A fitted model's guesses

ML-r²SCAN with HSE06's shift run on amorphous Al72Si14B14 oxynitride with 75% N (remark: a learned potential made the glass; this method failed a lab check) finished: predicted Tauc gap = 4.34 eV
ML-r²SCAN with HSE06's shift run on amorphous Ag21Ba18S61 (remark: a learned potential made the glass; this method failed a lab check) finished: predicted Tauc gap = 1.81 eV
ML-r²SCAN with HSE06's shift run on amorphous Ge8Sb21Te71 (remark: a learned potential made the glass; this method failed a lab check) finished: predicted Tauc gap = 0.54 eV
ML-r²SCAN with HSE06's shift run on amorphous Ca42Al36Hf22 oxide (remark: a learned potential made the glass; this method failed a lab check) finished: predicted Tauc gap = 5.60 eV